## CoTa3(AsO4)6 (P1)
ML-r2SCAN+U results
valence-band density-of-states effective mass: 10 m₀

## indium gallium phosphide (In7GaP8) (F-43m)
ML-r2SCAN results
Debye velocity: 3.1 km/s